Values estimated by a neural network for known or invented materials (not simulated directly).

When Fe2Sn3Pb2O8 (R-3m) is calculated with ML-r²SCAN+U shifted to the HSE06 gap, the refractive index at long wavelengths is 2.43.
When Ge0.9375Sn0.0625/Si on Si0.8125Ge0.1875(110) is calculated with ML-HSE06 + SOC, the predicted first layer's gap is 0.242 eV.
When CaGa12O19 (#194) is calculated with ML-r²SCAN + SOC, the r2SCAN gap with the coupling is 2.87 eV.
When BaCuHO2 (#63) is calculated with ML-r²SCAN shifted to the HSE06 gap, the refractive index at 589 nm is 2.03.